Rough figures, taken from calculations and perturbed at random

According to approximate HSE06, a complex of N replacing an O atom and a vacancy on the O site in monoclinic HfO2 (remark: at or just beyond a band edge in HSE06) has an energy of the -2/-3 transition above the valence band top of 5.45 eV.